These calculated values have been blurred a little, so none is exact

Within approximate HSE06, a vacancy on the O sublattice next to a single In vacancy in crystalline InGaZnO4, with Ga and Zn ordered in rows (remark: the host may rearrange around v_In(0)) is found to have a E_B (neutral) of 4.89 eV.
Ca occupying one Al site adjacent to the O-on-N substitution in wurtzite AlN (P63mc) was studied in approximate HSE06, where its reaction energy gain for Ca_Al(-1) + O_N(+1) → Ca_Al–O_N(0) equals 1.34 eV.
Within approximate HSE06, the nearest-neighbour pair of N on the O sublattice and the Ti-on-Zr substitution in monoclinic ZrO2 is found to have a neutral-state association energy of -0.07 eV.
Within approximate HSE06, a vacant Si site beside B at a C site in 4H-SiC (P63mc) (remark: B_C–v_Si(-1) can rearrange into a lower defect; B_C–v_Si can rearrange into a lower defect; v_Si can rearrange into a lower defect) is found to have a binding energy with the Fermi level at mid-gap of 1.22 eV.